These calculated values have been blurred a little, so none is exact

{"compound": "monoclinic HfO2", "space_group": "P21/c", "system": "Sc on Hf's site next to W on Hf's site", "method": "approximate HSE06", "remark": "some electrons of W_Hf(-3) may be the host's own", "E_b for n-type limit, E_F = E_c (positive if bound) [eV]": -0.47}